Estimates for ideal, clean interfaces

At the ML-r²SCAN+rVV10 level, a film of ZrTe₂(0001) [P3̄m1] on TaSb₂(101̄) [C2/m] shows a work of separation of 0.3 J/m².
According to ML-r²SCAN+rVV10, a film of TaIr₃(110) [Pm3̄m] on Mo₃Ge(110) [Pm3̄n] has a work of separation of 6.2 J/m².
According to ML-r²SCAN+rVV10, C2/c Cu6Sn5(100) on P213 PtAl(110) has a work of separation of 2.6 J/m².
According to ML-r²SCAN+rVV10, the Mo(110)/WB(112) interface (remark: this method has passed no lab check, and failed one on pairs that react) has a work of separation of 5 J/m².
At the ML-r²SCAN+rVV10 level, a film of W(100) [Im3̄m] on Cu₂CdSiSe₄(010) [Pmn2₁] (remark: this method failed a lab check: work of separation) shows a work of separation of 2.5 J/m².
At the ML-r²SCAN+rVV10 level, a film of Tc(101̄0) [P6₃/mmc] on Ba₂ZnO₃(001) [C2/c] (remark: this method failed a lab check: work of separation) shows a work of separation of 1.4 J/m².
At the ML-r²SCAN+rVV10 level, a film of TiAl₃(001) [I4/mmm] on TaIr₃(100) [Pm3̄m] shows a work of separation of 6.6 J/m².
According to ML-r²SCAN+rVV10, a film of Ir(111) [Fm3̄m] on KLaO₂(0001) [R3̄m] (remark: this method failed a lab check: work of separation) has a work of separation of 0.7 J/m².
According to ML-r²SCAN+rVV10, P63/mmc Re(10-10) on Fm-3m KCl(100) (remark: this method failed a lab check: work of separation) has a work of separation of 0.5 J/m².
At the ML-r²SCAN+rVV10 level, Pm-3m Ti3AlC(111) on P63/mmc AlTi4N3(0001) shows a work of separation of 5.8 J/m².
At the ML-r²SCAN+rVV10 level, a film of CdZnTe₂(112) [P4̄m2] [zincblende (110)] on Zn₂SnO₄(010) [Imma] [spinel (110)] shows a work of separation of 1.2 J/m².
According to ML-r²SCAN+rVV10, Fm-3m ThN(100) on Pm-3m HoRh(110) has a work of separation of 2.2 J/m².
According to ML-r²SCAN+rVV10, a film of YCu₅(101̄0) [P6/mmm] on Li₂Se(111) [Fm3̄m] (remark: this method failed a lab check: work of separation) has a work of separation of 0.8 J/m².
According to ML-r²SCAN+rVV10, Pnnm Zr2Se(010) on P6/mmm LaGa2(0001) has a work of separation of 2.5 J/m².
According to ML-r²SCAN+rVV10, a film of RhSi(100) [P2₁3] on V₃Ge(100) [Pm3̄n] has a work of separation of 4 J/m².
At the ML-r²SCAN+rVV10 level, a film of Ti₂O₃(112̄0) [R3̄c] on Pm(0001) [P6₃/mmc] shows a work of separation of 2.3 J/m².